Surrogate-model predictions

| crystal | theory | remark | work of separation [J/m²] |
|---|---|---|---|
| Cu3Au-type VIr3(100) with a tetragonal TiAl3(001) overlayer | ML-estimated r2SCAN+rVV10 | - | 6.49 |
| Pnma SrSnO3(101) on P4/nmm ThOS(001) | ML-estimated r2SCAN+rVV10 | - | 1 |
| palmierite-type Ba3P2O8(0001) with a rhombohedral ZnSnF6(01-12) overlayer | ML-estimated r2SCAN+rVV10 | - | 0.32 |
| R3m NiS(10-11) on P4/mmm NbRu(101) | ML-estimated r2SCAN+rVV10 | - | 3.5 |
| tetragonal SrHCl(001) with a face-centered cubic Pt(100) overlayer | ML-estimated r2SCAN+rVV10 | this method failed a lab check: work of separation | 0.8 |
| TiAl(101) on a W5Si3-type W5Si3(101) substrate | ML-estimated r2SCAN+rVV10 | this method has passed no lab check, and failed one on pairs that react | 4.03 |
| rhombohedral Bi(0001) with a cubic TiRu(100) overlayer | ML-estimated r2SCAN+rVV10 | - | 2.36 |
| trigonal MgAl2C2(10-11) with a hexagonal LaZn5(10-10) overlayer | ML-estimated r2SCAN+rVV10 | this method failed a lab check: work of separation | 1.81 |